Estimates for ideal, clean interfaces

surrogate r²SCAN+rVV10 run on P4̄2₁c Pd₄S(100)/I4̄ Ti₃Ge(101) stack finished: interfacial work of separation = 4.56 J m⁻²
surrogate r²SCAN+rVV10 run on Pnma Ni₂Ge(001)/Ia3̄ Lu₂O₃(110) stack (remark: this method failed a lab check: work of separation) finished: interfacial work of separation = 2.12 J m⁻²
surrogate r²SCAN+rVV10 run on P42/mnm MnO2(101) on Fm-3m BaF2(111) finished: interfacial work of separation = 0.96 J m⁻²
surrogate r²SCAN+rVV10 run on P6₃/mmc Zn(0001)/Pnma PtGe(001) stack finished: interfacial work of separation = 1.73 J m⁻²
surrogate r²SCAN+rVV10 run on R3̄m MoB₂(011̄2)/P4₂/mnm ZnF₂(100) stack (remark: this method failed a lab check: work of separation) finished: interfacial work of separation = 1.07 J m⁻²
surrogate r²SCAN+rVV10 run on P6422 TaSi2(0001) on Pmmn RuB2(100) finished: interfacial work of separation = 4.02 J m⁻²
surrogate r²SCAN+rVV10 run on Fm3̄m YH₂(111)/I4̄2d CuGaS₂(101) stack (remark: this method failed a lab check: work of separation) finished: interfacial work of separation = 1.53 J m⁻²
surrogate r²SCAN+rVV10 run on Pm3̄m MgAu(110)/Fm3̄m Pd(111) stack finished: interfacial work of separation = 3.16 J m⁻²